The numbers that follow are not calculations or measurements: all are machine-learned estimates of what the specified method would give. Some random noise has been added.

Question: For a film of titanium aluminide (101) on β-YF3-structured yttrium fluoride (010) with a sheet density of 9.9e14 manganese atoms per cm² at the interface (remark: not checked against measurements), what is the relaxed adhesion energy (work per area to split the interface, minimized over which surface keeps the impurity) in ML-predicted r2SCAN? Answer: 0.7 J m⁻².
Modelling an interface holding a sheet density of 5.8e14 sulfur atoms per cm² between silver(111) and paratellurite-structured tellurium dioxide (101) (remark: not checked against measurements) with ML-predicted r2SCAN, one finds that the relaxed film-substrate work of separation is about 0.1 J m⁻².
For the work of separation (relaxed, with the impurity staying on whichever surface gives the lower energy) of the strontium(111)/ζ-Fe2N-structured divanadium carbide (111) junction incorporating 1.3e15 atoms/cm² of silicon (remark: not checked against measurements), ML-predicted r2SCAN yields 2.01 J m⁻².
According to ML-predicted r2SCAN+rVV10, the relaxed adhesion energy (work per area to split the interface, minimized over which surface keeps the impurity) for the niobium(110)/Ru-terminated caesium chloride-structured ruthenium monosilicide (111) interface with 9.4e14 atoms/cm² of zirconium (remark: this method has passed no lab check, and failed one on pairs that react) equals about 3.3 J m⁻².
What does ML-predicted r2SCAN give for the film-substrate work of separation (including relaxation, with the impurity remaining on the surface where it is more stable) of a film of nickel(111) on wurtzite-structured aluminum nitride (10-10) with an amount of chlorine equivalent to 0.33 ML at the interface (remark: not checked against measurements)? 0.3 J m⁻².
The value we adopt for the ML-predicted r2SCAN+rVV10 interfacial work of separation of the silver(001)-on-indium oxide (0001) (corundum type) interface carrying oxygen at a dose of 1.1e15 cm^-2 (remark: this method failed a lab check: a work of adhesion's change between two substrates) is 1.2 J m⁻².
[ML-predicted r2SCAN] The work of separation for the interface between titanium nitride (001) and zirconia(210) (polar orthorhombic hafnia type) containing 12.1 atoms/nm² of chlorine (remark: not checked against measurements) is 0.37 J m⁻².
ML-predicted r2SCAN relaxed work of separation (cost per unit area of detaching the film, with the impurity on the more favourable face) for a film of tantalum(110) on zirconia(101) (tetragonal zirconia type) with oxygen at an areal density of 13.2 nm^-2 at the interface (remark: not checked against measurements): 0.8 J m⁻².
Within the ML-predicted r2SCAN approximation, the relaxed work of adhesion for hafnium oxide (-111) (baddeleyite type) covered first with carbon at a coverage of 0.30 ML and then with gold(001) (remark: not checked against measurements) takes the value 0.11 J m⁻².
We report the ML-predicted r2SCAN+rVV10 relaxed separation energy per unit area for fluorite-structured calcium fluoride (111) coated with cobalt(0001), with chlorine at 0.36 monolayer coverage at the boundary (remark: this method failed a lab check: a work of adhesion's change between two substrates) as 0.3 J m⁻².
The film-substrate work of separation (including relaxation, with the impurity remaining on the surface where it is more stable) that ML-predicted r2SCAN+rVV10 assigns to the rhodium(001)/hafnium oxide (100) (polar orthorhombic hafnia type) interface with sulfur at 2/3 monolayer coverage (remark: this method failed a lab check: a work of adhesion's change between two substrates) is 0.6 J m⁻².
In the ML-predicted r2SCAN description of chromium(110) bonded to α-MoB-structured tungsten monoboride (112) with silicon impurities at 1.3e15 cm⁻² in between (remark: not checked against measurements), the work of separation after relaxation is 2.77 J m⁻².
The ML-predicted r2SCAN result for the work of separation (relaxed, with the impurity staying on whichever surface gives the lower energy) of an overlayer of gold(111) on BaO-terminated cubic perovskite-structured barium zirconate (001) with 10.8 fluorine atoms per square nanometre at the buried interface (remark: not checked against measurements) is 0.48 J m⁻².
We report the ML-predicted r2SCAN impurity-modified work of separation for nickel(111)/alumina(100) (β-gallia type) with a sheet density of 6.1e14 fluorine atoms per cm² between film and substrate (remark: not checked against measurements) as 0.3 J m⁻².
For titanium nitride (001) on TiO2-terminated cubic perovskite-structured strontium titanate (001) with 7.9 atoms of fluorine per square nanometre trapped beneath the film (remark: this method failed a lab check: a work of adhesion's change between two substrates), the relaxed separation work expected from ML-predicted r2SCAN+rVV10 is about 1.32 J m⁻².
Using ML-predicted r2SCAN+rVV10, we find that the relaxed separation work (lower of the values for leaving the impurity on the film or on the substrate) for the interface between lead(111) and scheelite-structured calcium molybdate (112) containing 12.1 atoms/nm² of carbon (remark: this method failed a lab check: a work of adhesion's change between two substrates) is about 0.05 J m⁻².
The ML-predicted r2SCAN data give the film-substrate work of separation (including relaxation, with the impurity remaining on the surface where it is more stable) for an interface holding boron at 8.7 atoms per nm² between silver(001) and molybdenum disilicide-structured tungsten disilicide (001) (remark: not checked against measurements) as about 1.23 J m⁻².
